Estimates for ideal, clean interfaces

Compound; Functional; Remark; Ideal work of separation [J m⁻²]
P4/nmm NdSF(001) on Fm-3m SnF3(100); ML-r2SCAN+rVV10; -; 0.55
P63/mmc Dy(0001) on P63/mmc MnTe(10-10); ML-r2SCAN+rVV10; this method failed a lab check: work of separation; 1.73